Values estimated by a neural network for possibly hypothetical materials (not first-principles results)

crystal; space group; functional; cohesive energy E_c including the spin-orbit interaction [eV per atom]
cubic FeIrCeTi; F-43m; ML-r2SCAN; 5.31
monoclinic BiPtPd; C2/m; ML-r2SCAN; 3.79
Sc2RhCd2; I4/mmm; ML-r2SCAN; 3.67
hexagonal W2GaCa2; P6_3/mmc; ML-r2SCAN+rVV10; 4.57
triclinic C13H15ReO4; P1; ML-r2SCAN+rVV10; 4.93
MgHgTe2; R-3; ML-r2SCAN+rVV10; 2.29
Ga2InSi2; P-1; ML-r2SCAN; 3.31
monoclinic CrTiCuTe3; P2_1/m; ML-r2SCAN+rVV10; 3.73
tetragonal ReMoSi2; P4mm; ML-r2SCAN; 5.88
monoclinic BiYCaTe; P2_1/m; ML-r2SCAN+rVV10; 4.16
monoclinic SnCu2O5; C2/c; ML-r2SCAN; 4.14
monoclinic BiAl2In8; C2/m; ML-r2SCAN; 2.34
Hf4Sn; Imma; ML-r2SCAN; 5.63
Mg2Fe5GeB2; P4/mbm; ML-r2SCAN; 4.30
tetragonal CuInMg14; P4/mmm; ML-r2SCAN; 1.87
orthorhombic rubidium magnesium triiodide; Cmcm; ML-r2SCAN+rVV10; 2.67
Cu2Te2Se; C2/m; ML-r2SCAN+rVV10; 3.12
monoclinic RuMoSc2C3; Cm; ML-r2SCAN; 6.52
orthorhombic LaRhAuS3; Cmcm; ML-r2SCAN; 4.70
orthorhombic Pt8Ag4Sb; Pmm2; ML-r2SCAN; 4.28
monoclinic SnLa6S3; P2_1/m; ML-r2SCAN; 5.15
TaCoSi3SnGe6; F-43m; ML-r2SCAN; 4.24
monoclinic NaCsGeS3; C2/m; ML-r2SCAN+rVV10; 3.55
trigonal CdTlLiCl6; P-31c; ML-r2SCAN+rVV10; 2.71